ML estimates (not simulated directly).

ML-r2SCAN+rVV10 with HSE06 band edges run on 1L MoSSe (S side down) supported on NbSe2 (remark: this method failed a lab check) finished: electron barrier = 1.18 eV
ML-r2SCAN with HSE06 band edges run on RuB2 on top of AlN(000-1) (remark: this method failed a lab check) finished: electron barrier = 1.79 eV
ML-r2SCAN+rVV10 run on amorphous Cu55Si30P15 oxide (remark: a learned potential made the glass) finished: Young's modulus = 62 GPa
ML-DFT-HSE06 run on CaF6OW (P42nm) finished: electronic permittivity = 2.15
ML-DFT-HSE06 run on amorphous 36.4Ga2O3·60.1SrO·3.5Sc2O3 (remark: a learned potential made the glass) finished: estimated gap with tail states = 4.36 eV
ML-r2SCAN+rVV10 run on Al3Sc(111)/Ca-ended orthorhombic perovskite-type CaSnO3(010) interface (remark: this method failed a lab check) finished: work of separation = 1.14 J/m²
ML-r2SCAN+rVV10 run on Re(0001)/ruthenium diboride-type RuB2(210) interface (remark: this method failed a lab check) finished: work of separation = 4.35 J/m²
an ML model of a dielectric-dependent hybrid with spin–orbit coupling run on β-AlIn0.25Ga0.75O3/β-Al1.5Ga0.5O3 on β-Al0.5Ga1.5O3(010) (remark: this method failed a lab check) finished: electron barrier from the first layer into the second = 0.92 eV
ML-r2SCAN+rVV10 with HSE06 band edges run on 1L TiS3 supported on V(110) (remark: this method failed a lab check) finished: electron barrier = -0.05 eV
ML-DFT-r2SCAN run on K3O8Ru2Tl (P-3m1) finished: mean electron mass = 6.4 electron masses
ML-r2SCAN+rVV10 run on Cs28CaCd7I44 (I-4) (remark: without LO-TO splitting) finished: top optical phonon = 158 cm⁻¹
ML-DFT-r2SCAN run on AsO2SbSe (P21) finished: electronic permittivity by r2SCAN = 5.41
ML-DFT-r2SCAN run on Ti3Zn(1 1 0) surface (Pm-3n) finished: surface energy = 2.17 J/m²
ML-DFT-r2SCAN run on CoCuHfIr (Pmmm) finished: plasma frequency = 3.61 eV
ML-DFT-HSE06 run on MnTiTe2 (P-3m1) finished: estimated band gap = 0.13 eV
ML-r2SCAN+rVV10 run on RbMgScSe2S (P21/m) finished: energy of formation = -1.77 eV per atom
ML-BEEF-vdW, on RPBE's structures run on La2Au5Ge3 (Ibam), (101) surface finished: adsorption energy of O by BEEF-vdW = -0.58 eV
ML-r2SCANh run on BiLiO6ScSr (P21) (remark: without LO-TO splitting) finished: top optical phonon = 690 cm⁻¹
an ML model of a dielectric-dependent hybrid with spin–orbit coupling run on β-Al0.5Ga1.5O3/β-Al0.25In0.25Ga1.5O3 heterojunction, (010) orientation, at the in-plane lattice constant of β-AlGaO3 (remark: this method failed a lab check) finished: hole barrier from the first layer into the second = 0.01 eV
ML-DFT-PBEsol run on Sc2Ti9S13Br6Cl2 (C2/m) finished: estimated band gap = 0.00 eV
ML-r2SCAN+rVV10 run on amorphous Hf72Zr19Y9 oxynitride with 25% N (remark: a learned potential made the glass) finished: formation energy = -3.20 eV/atom
ML-r2SCAN+rVV10 run on amorphous Nb53Ta39La8 oxide (remark: a learned potential made the glass) finished: Young's modulus = 74 GPa
ML-r2SCAN, averaged at 300 K, over all directions run on F5Rb4Tl (P21/c) finished: mean hole mass = 3.8 mₑ
ML-r2SCAN+rVV10 run on C10H13N3O3(1 0 1) surface (P21) finished: surface energy = 0.15 J/m²